Estimated by a model fitted to DFT

ML-predicted r2SCAN+rVV10 predicts that the interface between TiAl(101) and MoO2(−101) (remark: this method has passed no lab check, and failed one on pairs that react) has an interface separation energy of 3.23 J m-2. ML-predicted r2SCAN+rVV10 predicts that the PtCoO2(01-12)/LaLuO3(001) interface (remark: this method failed a lab check: work of separation) has a work of separation per unit area of 1.87 J m-2. ML-predicted r2SCAN+rVV10 predicts that the Rb2Se(110)/NdScO3(100) interface has a work of separation per unit area of 0.84 J m-2. ML-predicted r2SCAN+rVV10 gives Fd-3m YIr2(110) on Cc Ga2Se3(010) (remark: this method failed a lab check: work of separation) a work of separation per unit area of 2.32 J m-2. ML-predicted r2SCAN+rVV10 predicts that the FeNi3(110)/Ag(111) interface has a work of separation per unit area of 2.57 J m-2. ML-predicted r2SCAN+rVV10 gives P-3m1 Ba3MgNb2O9(01-11) on P42/mnm GeO2(100) a work of separation per unit area of 0.89 J m-2. ML-predicted r2SCAN+rVV10 gives the TaNi3(010)/LiZn(110) interface a work of separation per unit area of 3.23 J m-2. ML-predicted r2SCAN+rVV10 gives the interface between Pt(001) and IrSi(011) (remark: this method has passed no lab check, and failed one on pairs that react) an interface separation energy of 3.98 J m-2. ML-predicted r2SCAN+rVV10 predicts that the Ni5Ge3(110)/Zr(10-10) interface has a work of separation per unit area of 4.26 J m-2. ML-predicted r2SCAN+rVV10 predicts that the V3B2(110)/hexagonal NbN(10-11) interface has a work of separation per unit area of 5.35 J m-2. ML-predicted r2SCAN+rVV10 gives the TaSe3(10-1)/CoGe(100) interface a work of separation per unit area of 0.58 J m-2. ML-predicted r2SCAN+rVV10 gives the Ag(111)/SrBiO3(011) interface (remark: this method failed a lab check: work of separation) a work of separation per unit area of 0.78 J m-2. ML-predicted r2SCAN+rVV10 predicts that the Be(0001)/Cu(100) interface has a work of separation per unit area of 3.44 J m-2. ML-predicted r2SCAN+rVV10 gives Pbcn FeAl3Si2(001) on I-43m Ca4Al6O13(100) (remark: this method failed a lab check: work of separation) a work of separation per unit area of 1.4 J m-2. ML-predicted r2SCAN+rVV10 gives the Ir(100)/SnO2(101) interface (remark: this method failed a lab check: work of separation) a work of separation per unit area of 2.41 J m-2. ML-predicted r2SCAN+rVV10 predicts that the Ti2AlC(0001)/Mg(10-11) interface has a work of separation per unit area of 2.62 J m-2.